Estimates, from a fitted model

For each compound: ML-estimated total thermal conductivity [W/(m K)]; ML-estimated Vickers hardness [GPa]; ML-estimated characteristic Debye temperature [kelvins]; ML-estimated formation enthalpy [eV/atom]; ML-estimated incompressibility [gigapascals]
SnZnS2, 1.7 1.6 250 -0.67 40
Zr5SnSb2 (space group I4/mcm), 5.1 6.5 260 -0.81 110
TlBiO2, 1.9 1.5 160 -1.04 28
LiSi2P3, 18 9 500 -0.46 73
Ag3GeP7, 1.6 5.2 320 -0.09 69
Yb2BaS4, 1.4 2.9 250 -2.29 64
AgBiS0.41Se1.59, 0.37 0.61 180 -0.28 58
Li2P4O11, 2.8 4.2 480 -2.48 44